Calculated results with some random noise added

Compound; Symmetry; Case; Method; Remark; Result
zinc-blende ZnTe; -; V_Te-V_Zn pair; approximate HSE06; -; (0/-2) level measured from the valence band maximum 1.45 eV
InGaZnO4; P2/m; interstitial O next to interstitial O, an ordered alloy; approximate HSE06; -; (+2/0) level measured from the valence band maximum 0.72 eV
zinc-blende InP; -; single P vacancy adjacent to a single Si atom replacing In; approximate HSE06; -; thermodynamic charge transition level (+1/0) from the valence band 1.02 eV
θ-Al2O3; C2/m; V_O vacancy next to a H_i interstitial; approximate HSE06; the atom fills the vacancy; location of ε(+1/-1) above the valence band edge 5.27 eV
BN; F-43m; B vacancy; approximate HSE06; v_B(-3) may not be converged; transition level for -2/-3 relative to the VBM 3.72 eV
monoclinic ZrO2; -; Nb at a Zr site next to an O atom at an interstitial site; approximate HSE06; Nb_Zr–O_i(+1) is lower with its parts further apart; +2/+1 ionization level above the VBM 1.36 eV
monoclinic HfO2; -; nearest-neighbour pair of C occupying one O site and the Y_Hf substitutional defect; approximate HSE06; -; (0/-2) level measured from the valence band maximum 3.4 eV
β-Ga2O3; -; Ca on Ga's site next to Sn on Ga's site; approximate HSE06; -; +1/0 level relative to the VBM 0.87 eV